Surrogate-model predictions

Crystal & Symmetry & System & Theory & Remark & Charge-state transition level (2−/3−) referenced to the VBM [eV] \\
\hline
monoclinic HfO2 & P21/c & Fe on Hf's site next to Y on Hf's site & ML-predicted HSE06 hybrid DFT & shallow levels aren't counted & 3.67 \\